Estimated by a model fitted to DFT

formula; symmetry; system; method; result
wurtzite AlN; P63mc; single Fe atom replacing Al immediately neighbouring Mn occupying one Al site; ML-predicted HSE06; reaction energy gain for Fe_Al(0) + Mn_Al(+2) → Fe_Al–Mn_Al(+2) -0.01 eV
diamond cubic Si; Fd-3m; Cr_i-Ni_i complex; estimated HSE06; neutral binding energy 0.3 eV
quartz-type GeO2; -; K at an interstitial site directly beside a single Hf atom replacing Ge; ML-estimated HSE06; binding energy (positive if they attract) (Hf_Ge(0) + K_i(+1) → Hf_Ge–K_i(+1)) 0.25 eV
β-Ga2O3; -; single Mo atom replacing Ga in the first coordination shell of C substituting for Ga; ML-HSE06; neutral complex dissociation energy 0.35 eV
4H-SiC; -; Ti at a Si site next to Ti replacing a Si atom; ML-predicted HSE06; pair binding energy for a Fermi level at mid-gap 0.11 eV
diamond (C); -; Ni_C-Ru_C pair; estimated HSE06; equilibrium binding energy at mid-gap 4.76 eV
monoclinic ZrO2; -; O interstitial adjacent to the Te_O substitutional defect; estimated HSE06; reaction energy gain for Te_O(0) + O_i(-2) → Te_O–O_i(-2) 0.72 eV
wurtzite GaN; -; H atom at an interstitial site paired with an O_i interstitial; ML-estimated HSE06; Fermi-level-dependent binding energy at mid-gap 0.94 eV
bixbyite In2O3; -; Si atom occupying an In site next to a Cr atom at an interstitial site; ML-HSE06; binding energy of the complex formed via Si_In(+1) + Cr_i(+1) → Si_In–Cr_i(+2) 0.46 eV
bixbyite Sc2O3; -; Si_Sc substitutional defect with Cu at an interstitial site as its nearest neighbour; surrogate HSE06; complex binding energy, Si_Sc(+1) + Cu_i(+2) → Si_Sc–Cu_i(+3) 0.26 eV
SiGe, ordered as zinc blende (the real alloy is random); -; interstitial Li next to interstitial Na; ML-predicted HSE06; binding energy of the 0 complex 0.13 eV
θ-Al2O3; -; Cl_i defect adjacent to the Mg_Al substitutional defect; ML-HSE06; charge-conserving binding energy for Mg_Al(0) + Cl_i(+1) → Mg_Al–Cl_i(+1) 1.26 eV